Estimated by a model fitted to DFT

According to surrogate r2SCAN+rVV10, Be(0001)/Ta2Se3(10-1) has a work of separation of 0.42 J/m².